Machine-learning estimates, not calculations

Within estimated r²SCAN+rVV10, Ti₂N(110) on V(110) is found to have a work of separation of 3.95 J/m^2.
Co₂FeAl(100) on KMgH₃(100) was studied in estimated r²SCAN+rVV10 (remark: this method failed a lab check: work of separation), where its work of separation equals 0.64 J/m^2.
Ir₃Si₄(100) on MnPt(110) was studied in estimated r²SCAN+rVV10, where its work of separation equals 3.45 J/m^2.
Within estimated r²SCAN+rVV10, NdGa₂(0001) on BaWO₄(101) (remark: this method failed a lab check: work of separation) is found to have a work of separation of 1.05 J/m^2.
Pm-3m TaIr3(100) on Fm-3m Ag(111) was studied in estimated r²SCAN+rVV10, where its work of separation equals 3.4 J/m^2.
Within estimated r²SCAN+rVV10, LaBi(100) on CoPt(001) is found to have a work of separation of 2.51 J/m^2.
V(110) on TaC(001) (rock salt structure) was studied in estimated r²SCAN+rVV10 (remark: this method has passed no lab check, and failed one on pairs that react), where its work of separation equals 4.32 J/m^2.
the Cu(001)–LaInO₃(001) interface was studied in estimated r²SCAN+rVV10 (remark: this method failed a lab check: a work of adhesion's change between two substrates), where its work of separation equals 1.52 J/m^2.
Within estimated r²SCAN+rVV10, FeSi(100) on Ca₄Al₆O₁₃(100) is found to have a work of separation of 1.4 J/m^2.
Im-3m Nb(110) on Pm-3m KMgF3(100) was studied in estimated r²SCAN+rVV10 (remark: this method failed a lab check: work of separation), where its work of separation equals 0.8 J/m^2.
I4/mcm Zr2Ni(101) on P63/mmc Mg(10-10) was studied in estimated r²SCAN+rVV10, where its work of separation equals 2.2 J/m^2.
P63/mmc Zn(0001) on P63mc BeO(0001)A was studied in estimated r²SCAN+rVV10 (remark: this method failed a lab check: work of separation), where its work of separation equals 1.31 J/m^2.
AlP(110) on rhombohedral Ga₂O₃(01-12) was studied in estimated r²SCAN+rVV10, where its work of separation equals 1.24 J/m^2.
Mg(0001) on PtCoO2(11−20) (delafossite structure) was studied in estimated r²SCAN+rVV10 (remark: this method has passed no lab check, and failed one on pairs that react), where its work of separation equals 2.76 J/m^2.
Within estimated r²SCAN+rVV10, Th(100) on NaF(100) (remark: this method failed a lab check: work of separation) is found to have a work of separation of 0.36 J/m^2.
Within estimated r²SCAN+rVV10, P4/mmm Sr2Nb5O9(001) on I41/amd CaCrO4(101) (remark: this method failed a lab check: work of separation) is found to have a work of separation of 1.64 J/m^2.